Estimated by a model fitted to DFT

rhombohedral LaAlO3 [R-3c], nearest-neighbor pair of substitutional Li on the Al sublattice and a Be atom occupying a La site by ML-HSE06 (remark: shallow levels aren't counted) -> distance of the +2/+1 level below the conduction band 4.96 eV
monoclinic HfO2 [P21/c], Mo_Hf substitution next to an O atom at an interstitial site by ML-estimated HSE06 (remark: shallow levels aren't counted) -> 0/-1 thermodynamic level below the CBM 2.59 eV
In0.5Ga0.5As, with In and Ga in alternate (001) planes (the real alloy is mostly random), La replacing a Ga atom beside Fe substituting for In by ML-estimated HSE06 (remark: shallow levels aren't counted) -> depth of the 0/-1 level below the CBM 0.23 eV
alpha-Al2O3, Fe on Al's site next to Ge on Al's site by surrogate HSE06 (remark: shallow levels aren't counted) -> depth of the +3/+2 level below the CBM 8.08 eV
cubic BN, one S atom in place of a host N atom and La substituting for B side by side by estimated HSE06 (remark: shallow levels aren't counted) -> ε(+2/+1) measured down from the conduction band edge 5.27 eV
α-quartz SiO2, Cd_Si-Mg_Si complex by ML-predicted HSE06 (remark: shallow levels aren't counted) -> -1/-2 level below the conduction band minimum 4.19 eV
bixbyite In2O3 [Ia-3], Be occupying one In site and one Zr atom in place of a host In atom on neighbouring sites by ML-estimated HSE06 (remark: shallow levels aren't counted) -> distance of the +1/0 level below the conduction band 1.78 eV
w-AlN, As on N's site next to Sc on Al's site by estimated HSE06 (remark: shallow levels aren't counted) -> ε(+4/+3) measured down from the conduction band edge 5.52 eV
HfZrO4 [Pc], nearest-neighbour pair of Fe substituting for Hf and substitutional Zn on the Hf site, an ordered alloy by estimated HSE06 (remark: shallow levels aren't counted) -> ε(-3/-4) measured down from the conduction band edge 1.97 eV
silicon, interstitial Cu in the first coordination shell of a single Ag atom replacing Si by ML-estimated HSE06 (remark: shallow levels aren't counted) -> 0/-1 thermodynamic level below the CBM 0.39 eV
β-Ga2O3, nearest-neighbor pair of N in place of one O atom and an As_Ga substitution by ML-HSE06 (remark: shallow levels aren't counted) -> distance of the +5/+3 level below the conduction band 3.72 eV
ceria (CeO2), Te at an O site next to a Ti atom occupying a Ce site by estimated HSE06 (remark: shallow levels aren't counted) -> depth of the +2/0 level below the CBM 1.94 eV
zinc-blende InP, nearest-neighbour pair of the H interstitial and Li substituting for In by ML-estimated HSE06 (remark: shallow levels aren't counted) -> energy of the 0/-1 transition below the conduction band bottom 1.26 eV
m-ZrO2, complex of Ta occupying one Zr site and the In_Zr substitutional defect at nearest-neighbour separation by ML-predicted HSE06 (remark: shallow levels aren't counted) -> charge transition level (+2/+1) below the conduction band minimum 4.93 eV
4H-SiC, Cl interstitial immediately neighbouring an interstitial Cl atom by ML-predicted HSE06 (remark: shallow levels aren't counted) -> CBM-referenced depth of ε(0/-2) 0.2 eV
wurtzite BeO, lithium at the beryllium position complexed with vanadium at an interstitial site by surrogate HSE06 (remark: shallow levels aren't counted) -> transition level ε(4−/2−) measured down from the CBM 0.05 eV
cubic Y2O3 [Ia-3], single Al atom replacing Y and Mo substituting for Y on neighbouring sites by ML-predicted HSE06 (remark: shallow levels aren't counted) -> ε(-2/-3) measured down from the conduction band edge 0.09 eV
InGaZnO4 [P2/m], complex of oxygen at an indium site and a V_Zn vacancy, an ordered alloy by estimated HSE06 (remark: shallow levels aren't counted) -> E_C − ε(0/-1) 1.7 eV
zinc-blende GaP, nearest-neighbour pair of an interstitial Fe atom and a single Nb atom replacing Ga by ML-predicted HSE06 (remark: shallow levels aren't counted) -> +1/0 transition level relative to the CBM (downward) 1.05 eV
bulk 2H-WSe2, first-neighbour pair formed by an extra Cr atom between lattice sites and an extra Li atom between lattice sites by ML-HSE06 (remark: shallow levels aren't counted) -> transition level below conduction band (+3/+2) 1.04 eV
zinc-blende GaAs, Ba at a site normally held by Ga immediately neighbouring In occupying one Ga site by ML-HSE06 (remark: shallow levels aren't counted) -> charge transition level (0/-1) below the conduction band minimum 0.98 eV
GaSb-I, Cu_i-Sb_i pair by ML-predicted HSE06 (remark: shallow levels aren't counted) -> transition level below conduction band (+1/0) 0.47 eV
hafnon, HfSiO4, 1NN complex of P occupying one Si site with Mg occupying one Si site by estimated HSE06 (remark: shallow levels aren't counted) -> transition level below conduction band (-1/-3) 1 eV
wurtzite GaN, substitutional C on the N sublattice next to a F_i interstitial by surrogate HSE06 (remark: shallow levels aren't counted) -> E_C − ε(+4/+2) 2.84 eV
rutile SnO2, As_O-Zn_Sn pair by ML-HSE06 (remark: shallow levels aren't counted) -> ε(+5/+3) measured down from the conduction band edge 2.09 eV
rutile TiO2, nearest-neighbor pair of an extra, interstitial Mn atom and Nb on the Ti site by ML-estimated HSE06 (remark: shallow levels aren't counted) -> CBM-referenced depth of ε(+1/0) 0.32 eV
2H-WS2, F on S's site next to F on S's site by ML-estimated HSE06 (remark: shallow levels aren't counted) -> charge transition level (+1/0) below the conduction band minimum 1.05 eV
cubic Sc2O3 [Ia-3], Cu at a Sc site paired with Mg at a Sc site by ML-estimated HSE06 (remark: shallow levels aren't counted) -> -1/-2 thermodynamic level below the CBM 3.77 eV
zinc-blende CdTe [F-43m], Li on Cd's site next to interstitial vanadium (V, which isn't a vacancy) by ML-estimated HSE06 (remark: shallow levels aren't counted) -> transition level below conduction band (+1/0) 0.7 eV